glassy Ga0.44Al0.31Ta0.17Ti0.08O1.71; ML-r2SCAN (remark: a learned potential made the glass); form. energy -2.73 eV atom⁻¹
amorphous Al41Sr32Sb27 oxide; ML-r2SCAN (remark: a learned potential made the glass); form. energy -2.81 eV atom⁻¹